# Values estimated by a neural network for known or invented materials

compound  space group  case  theory  remark  result
P63/mmc AuSn(0001) on F-43m GaAs(100)  -  -  ML-r2SCAN+rVV10  this method failed a lab check  separation work 1.59 J m-2
P63/mmc Ti2AlC(0001) on F-43m NiMnSb(111)  -  -  ML-r2SCAN+rVV10  this method failed a lab check  separation work 3.62 J m-2
Zr2Hf4N6F  P-3m1  -  ML-GGA-PBEsol  -  predicted E_gap 0.00 eV
TaTiSc2N4  P-6m2  point defect V_N (q = 0), μ_N at the N-rich limit  ML-r²SCAN  -  formation energy 3.49 eV
TaTl2InAg2S8  P1  -  ML-r²SCAN  -  electron effective mass m* 0.57 m0
Sc3GaO6  P-1  (101) surface, from the bulk band edges  ML-r²SCAN  -  ionization potential (IP) 6.96 eV
Ru(0001) deposited on Sr-terminated SrSnO3(010)  -  -  ML-r2SCAN+rVV10 with HSE06 band edges  -  n-type Schottky barrier 0.42 eV
non-crystalline As17Ge29S54  -  -  ML-HSE  a learned potential made the glass  predicted energy gap excluding band tails 2.49 eV